orthorhombic Lu₇Si₂Ge₅Se₄ [Imma, no. 74], Si–Se antisite pair, charge: 0 by ML-r²SCAN → site-exchange energy for two neighboring atoms 1.65 eV
cubic Sn₄Sb₂N [Fd-3m, no. 227], Sb–Sn antisite pair, charge: 0 by ML-r²SCAN → site-exchange energy for two neighboring atoms 0.28 eV
Rb2Zr6O13 [C2/m], Rb and Zr on each other's sites, charge: 0 by ML-r²SCAN → site-exchange energy for two neighboring atoms 3.62 eV
Hf2Sc6Sn5Rh2 [Pnma], Sc and Sn on each other's sites, charge: 0 by ML-r²SCAN → site-exchange energy for two neighboring atoms 2.36 eV
Ga2B3 [Cmmm], Ga and B on each other's sites, charge: 0 by ML-r²SCAN → site-exchange energy for two neighboring atoms 2.55 eV
SrLaCu2 [R3m], Sr and Cu on each other's sites, charge: 0 by ML-r²SCAN → site-exchange energy for two neighboring atoms 2.19 eV
rhombohedral CuB₂O₄ [R-3, no. 148], B–Cu antisite pair, charge: 0 by ML-r²SCAN → site-exchange energy for two neighboring atoms 4.06 eV
cubic ScSb [Fm-3m, no. 225], Sb–Sc antisite pair, charge: 0 by ML-r2SCAN+rVV10 → site-exchange energy for two neighboring atoms 6.88 eV
orthorhombic AgMg₂Sr [Cmcm, no. 63], Ag–Mg antisite pair, charge: 0 by ML-r²SCAN → site-exchange energy for two neighboring atoms 0.63 eV
BaMgRhGe3 [Pmma], Ge and Mg on each other's sites, charge: 0 by ML-r²SCAN → site-exchange energy for two neighboring atoms 0.94 eV
NbPd9In2 [P4/mmm], In and Nb on each other's sites, charge: 0 by ML-r²SCAN → site-exchange energy for two neighboring atoms 0.12 eV
MgTa3Au4 [P63mc], Au and Mg on each other's sites, charge: 0 by ML-r²SCAN → site-exchange energy for two neighboring atoms 0.59 eV
orthorhombic Ti₂ZnO₄ [Imma, no. 74], Ti–Zn antisite pair, charge: 0 by ML-r²SCAN → site-exchange energy for two neighboring atoms 0.28 eV
RaSn3Te4 [Cmmm], Ra and Sn on each other's sites, charge: 0 by ML-r2SCAN+rVV10 → site-exchange energy for two neighboring atoms -0.05 eV
orthorhombic TeMo₂PdSe₁₁ [Cmcm, no. 63], Se–Mo antisite pair, charge: 0 by ML-r2SCAN+rVV10 → site-exchange energy for two neighboring atoms 2.97 eV
cubic Zn₂P₂O₇ [Fd-3m, no. 227], Zn–P antisite pair, charge: 0 by ML-r²SCAN → site-exchange energy for two neighboring atoms 3.55 eV
Zr5Ga2Ge [I4/mcm], Ge and Zr on each other's sites, charge: 0 by ML-r²SCAN → site-exchange energy for two neighboring atoms 2.59 eV
tetragonal Ni₂CaSb₂ [I4/mmm, no. 139], Ni–Sb antisite pair, charge: 0 by ML-r²SCAN → site-exchange energy for two neighboring atoms 2.57 eV
cubic CuSbTe [P2₁3, no. 198], Cu–Te antisite pair, charge: 0 by ML-r²SCAN → site-exchange energy for two neighboring atoms 2.03 eV
SrCuP2O7 [P21/c], Sr and Cu on each other's sites, charge: 0 by ML-r²SCAN → site-exchange energy for two neighboring atoms 2.66 eV
monoclinic Pt₂Zr₂Hf₃ [C2/m, no. 12], Hf–Zr antisite pair, charge: 0 by ML-r²SCAN → site-exchange energy for two neighboring atoms 0.07 eV
cubic Ti₈OBi₇ [Fm-3m, no. 225], O–Bi antisite pair, charge: 0 by ML-r²SCAN → site-exchange energy for two neighboring atoms 3.05 eV
hexagonal Zn₂AuCa₂P₃ [P6₃/mmc, no. 194], Au–Zn antisite pair, charge: 0 by ML-r²SCAN → site-exchange energy for two neighboring atoms 0.80 eV
cubic Co₃Nb [Pm-3m, no. 221], Nb–Co antisite pair, charge: 0 by ML-r²SCAN → site-exchange energy for two neighboring atoms 2.01 eV
Ba3ReN4H [I4/mcm], Re and Ba on each other's sites, charge: 0 by ML-r²SCAN → site-exchange energy for two neighboring atoms 7.15 eV
hexagonal GaCu₄C₂P [P-6m2, no. 187], Ga–Cu antisite pair, charge: 0 by ML-r²SCAN → site-exchange energy for two neighboring atoms 0.71 eV
orthorhombic MnYSi [Pnma, no. 62], Mn–Si antisite pair, charge: 0 by ML-r²SCAN → site-exchange energy for two neighboring atoms 2.12 eV
rutile TeO₂, O–Te antisite pair, charge: 0 by ML-r2SCAN+U → site-exchange energy for two neighboring atoms 4.96 eV
orthorhombic Ru₄Si₃ [Pnma, no. 62], Ru–Si antisite pair, charge: 0 by ML-r²SCAN → site-exchange energy for two neighboring atoms 1.86 eV
cubic Y₂SrO₄ [Fd-3m, no. 227], Sr–Y antisite pair, charge: 0 by ML-r²SCAN → site-exchange energy for two neighboring atoms 0.98 eV
monoclinic Mg₃BGa [C2/m, no. 12], Ga–B antisite pair, charge: 0 by ML-r²SCAN → site-exchange energy for two neighboring atoms 1.42 eV
orthorhombic MgCaSrAs₂ [Cmc2₁, no. 36], Ca–Sr antisite pair, charge: 0 by ML-r2SCAN+rVV10 → site-exchange energy for two neighboring atoms 0.48 eV